Surrogate-model predictions

compound; method; remark; work of separation [J/m²]
orthorhombic LaInO3 (110) with a cubic VH2 (111) overlayer; surrogate r²SCAN+rVV10; this method failed a lab check: work of separation; 1.34
Fe(110) on TaSi2(10−11) (C40 structure); surrogate r²SCAN+rVV10; this method has passed no lab check, and failed one on pairs that react; 4.11